Estimates, from a fitted model

For each compound: ML-estimated fundamental gap [electron volts]; ML-estimated bulk modulus B [GPa]
LiSiNO0.7Se0.3 = 5.4 90
Nd0.02Gd2.98Ga5O12 = 4.9 170
Mg0.7Ba0.3Se = 3.3 45
RbEuBr3 (space group Pm-3m) = 2.9 18
GaP0.85As0.15 = 2.1 80
NdCu0.4Ca0.6O2 = 2.6 120
GaSb0.36P0.64 = 1.6 77
KGaS2 = 3.7 31
Na1.8K0.2Dy2Ti3O10 = 3.4 150
Ge0.95Si0.05O2 = 5.0 67
Bi1.7Sb0.3Te3 = 0.16 37
BaGa2Sn0.96Ge0.04Se6 = 2.1 34
Lu3IrO7 (space group Cmcm) = 0.8 170
CsAl0.96In0.04Se2 = 3.4 16
Cs3FSb0.9P2.1Se9 = 1.9 14
K2Si2Hg3Se8 = 2.3 22
Nd6Mn3Ni3WO21 = 1.7 170
NdNi0.9Zn0.1O3 = 0.43 170
Mg0.75Co0.25I2O6 = 3.3 33
SiCuS2 = 2.8 80
Li0.6Ag0.4GaSe2 = 2.4 46
BaSr2Sb1.98P0.02 = 1.5 28
La3Bi2TeO6F9 = 3.9 76
Li0.95Ag0.05InSe2 = 2.5 36
HTa3S2O12 (space group P-3m1) = 4.1 58
HoSeCl = 3.0 33
NdBiTe2S9 = 1.3 30
GeS0.74Se0.26 (space group Pnma) = 1.5 38
BaMoS0.6Se2.4 = 0.8 47
Cs4Sn3PbBr12 = 1.8 17
C24H56BiBr9N4 = 2.5 10
CaMgZn0.4Sr0.6N2 = 2.5 90